Machine-learning estimates, not calculations

cubic PtAl(110)/hexagonal Hf(0001) stack
functional: ML-r2SCAN+rVV10
work per unit area to separate the interface into two free surfaces: 4.12 J m⁻²

cubic YAg(110)/rhombohedral RbErS2(0001) stack
functional: ML-r2SCAN+rVV10
remark: this method failed a lab check: work of separation
work per unit area to separate the interface into two free surfaces: 0.26 J m⁻²